Surrogate-model predictions

{"formula": "TiSi2(010) (Cmcm) on a BaSiO3(001) substrate", "xc": "ML-r2SCAN+rVV10", "remark": "this method failed a lab check: work of separation", "work of interfacial separation [J/m²]": 1.01}